Within ML-DFT-HSE06, ZnBe2MgSe4 (Cmc21) is found to have a predicted band gap of 3.7 eV. Within ML-r2SCAN+rVV10, Ba8Sb5Br (I-4) is found to have a hole mass of 0.7 m_e. Within ML-r2SCAN with HSE06's shift, 47SrO–30HfO2–23MgO glass (mol%) (remark: a learned potential made the glass; this method failed a lab check) is found to have a predicted Tauc gap of 5.0 eV. Within ML-RPBE, the (10-11) facet of SnHfN2 (R-3m) is found to have an adsorption energy of N by RPBE of 1.3 eV.